# Neural-network predictions for possibly hypothetical materials (not simulated directly)

Q: What does an ML model of the study of adsorption in HSE06+D4 (starting from r2SCAN's structures) give for the (010) Cr4O13Rb2 surface in Pc?
A: The HSE06+D4 adsorption energy of hydrogen is -1.27 eV.

Task: estimate the ML-r2SCAN+rVV10 result for AcOCl (2L) (remark: this method failed a lab check).
Answer: interlayer separation energy 0.395 J/m2

Q: What does ML-r2SCAN+rVV10 give for CoO2Rb2 in Ibam?
A: The CBM effective mass is 0.58 m_e.

Q: What does ML-r2SCAN+rVV10 with HSE06 band edges give for Mg substituting for P in InP in P63mc (in the growth that favours it most) (remark: further charges may be stable)?
A: The formation energy with the Fermi level at midgap is 2.28 eV.

Q: What does ML-r2SCAN+rVV10 give for KRb3Na2H6O6 in P1?
A: The CBM effective mass is 0.48 m_e.

Task: estimate the ML-r2SCAN+rVV10 result for IrF3(01-12) [R-3c]/K2Pt(110) [Fm-3m] (remark: this method failed a lab check).
Answer: work of interfacial separation 2.10 J/m2

Q: What does ML-r2SCAN give for F5GaSr in P-1?
A: The hole effective mass mh* is 10.9 m_e.

Q: What does ML-r2SCAN give for the (113) surface of Ba2CuAu4Ga3 in P-4m2?
A: The work function φ is 3.26 eV.

Task: estimate the ML-r2SCAN with HSE06 band edges result for Gd substituting for Ga in Al4GaP5 in Imm2 (in the growth that favours it most) (remark: further charges may be stable).
Answer: formation energy with the Fermi level at midgap 2.06 eV

Task: estimate the ML-r2SCAN+U result for K4Ti4NiPd3O14 in P-6.
Answer: bulk modulus 110 GPa

Q: What does ML-r2SCAN give for C4La3Ni in C2/m?
A: The ΔHf is -0.30 eV/atom.

Q: What does ML-r2SCAN with HSE06 band edges give for Nb substituting for Zr in N4Zr3 in P63/m (remark: further charges may be stable)?
A: The donor level (+/0) above Ev is 2.25 eV.

Task: estimate the ML-HSE06 with spin–orbit coupling result for MgSe1−xTex (x = 0.25)/CdS, coherently strained to (001)-oriented InP (remark: this method failed a lab check).
Answer: ΔEv (MgSe0.75Te0.25 relative to CdS) 0.49 eV

Task: estimate the ML-r2SCAN result for Ti3Rh5 on InAlP2(110).
Answer: interface energy per unit area 0.49 J/m2

Q: What does ML-r2SCAN give for AlF2H3K2 in Fm-3m (at 300 K)?
A: The lattice thermal conductivity without isotope scattering is 4.2 W/m-K.

Q: What does ML-r2SCAN+rVV10 with HSE06 band edges give for GaAs(111)B [F-43m] with a Na2HgO2(001) [I4/mmm] overlayer?
A: The ΔEv (Na2HgO2 relative to GaAs) is -1.88 eV.

Task: estimate the ML-r2SCAN+rVV10 result for the (0001) Ba2Gd2O5 surface in P-3m1.
Answer: IP 4.98 eV

Task: estimate the ML-r2SCAN result for the Ti host with Ga solute at T = 500 K.
Answer: free energy change per solute atom on segregation from the bulk to grain boundaries -0.24 eV

Q: What does ML-HSE06 give for the (21-1) H12C16SN8O surface in P-1 (from the bulk band edges)?
A: The IP is 6.07 eV.

Q: What does ML-r2SCAN+rVV10 give for TiSi2(001) [Fddd]/TeO2(110) [P41212] (remark: this method failed a lab check)?
A: The work of interfacial separation is 2.10 J/m2.

Task: estimate the ML-r2SCAN result for the (110) CZnZr3 surface in Cmmm.
Answer: work function φ 3.39 eV

Q: What does ML-r2SCAN give for a neutral vacancy on the Ti sublattice in CuO12TiV3Zn in R3c (Ti-rich)?
A: The formation energy E_f is 13.80 eV.

Task: estimate the ML-r2SCAN+rVV10 result for Au(111) [Fm-3m]/SrHg(110) [Pm-3m] (remark: this method failed a lab check).
Answer: work of interfacial separation 2.06 J/m2

Q: What does an ML model of the study of adsorption in HSE06 (starting from r2SCAN's structures) give for the (151) Ge3Te4 surface in Cmmm?
A: The E_ads(Cl) from HSE06 is -0.09 eV.

Q: What does ML-r2SCAN with HSE06's shift give for amorphous W72Zr28 oxynitride with 42% N (remark: a learned potential made the glass; this method failed a lab check)?
A: The predicted Eg (Tauc) is 3.01 eV.

Task: estimate the ML-r2SCAN result for MgO6PtSe in P-31c.
Answer: predicted energy band gap 2.44 eV

Task: estimate the ML-r2SCAN result for Y2VGe8 in P4/mmm.
Answer: intraband plasma frequency 3.78 eV

Q: What does ML-DD-RSH-CAM give for Nb substituting for Zr in Ag4S4Zr in I-42m (remark: further charges may be stable)?
A: The donor level (+/0) above Ev is 1.56 eV.

Q: What does ML-r2SCAN give for the (102) AsCoZr2 surface in Amm2?
A: The surface energy γ is 1.65 J/m2.

Task: estimate the ML-r2SCAN with hybrid band edges result for the Be0.5Si0.5O1.09N0.27/Ge interface (remark: a learned potential made the glass; this method failed a lab check).
Answer: conduction band offset (Be0.5Si0.5O1.09N0.27 relative to Ge) 3.92 eV

Task: estimate the ML-r2SCAN+rVV10 result for amorphous C55H37B8 at 2.242 g/cm³ (remark: a learned potential made the glass).
Answer: Young's modulus E 276 GPa

Q: What does ML-HSE06 give for a neutral vacancy on the O sublattice in Ag2BO12ScSi4 in C2 (O-rich)?
A: The formation energy E_f is 4.66 eV.